Surrogate-model predictions

With surrogate r2SCAN+rVV10, we obtain for L12 CuAu3(100) deposited on B2 TbMg(100) a work of separation of 3.37 J/m2.